Estimates, from a fitted model

ML-estimated thermal conductivity [W/(cm K)]:
CrAs2: 0.064
Pnma BeIn$_{1.98}$Cr$_{0.02}$O$_4$: 0.088
CdGaP$_3$Sn: 0.053
LaLiTe$_2$: 0.0135
HgTe$_{0.7}$S$_{0.3}$: 0.0064
AlGeSe3: 0.0208
Na$_5$Nb$_3$O$_{16}$Te$_2$: 0.0219
Li$_2$O$_6$WZr: 0.0340
Eu$_2$Se$_6$SnZn$_2$: 0.0101
FeGe$_2$K$_5$: 0.0102
Ca$_{2.3664}$Se$_{0.5916}$Sr$_{0.003}$Fe$_{0.099}$Al$_{1.94}$Si$_3$O$_{12}$: 0.0364
FeS$_6$Ta$_2$: 0.074
BeP$_2$Si: 0.65
Hg$_{0.91}$Mg$_{0.09}$Te: 0.0085
Co$_{0.1}$YbFe$_{1.9}$: 0.101
As$_2$BeGe: 0.371